IIRC the ML-estimated Young modulus of Si$_{7}$Ni$_{16}$Sn$_{6}$ is around 169 gigapascals.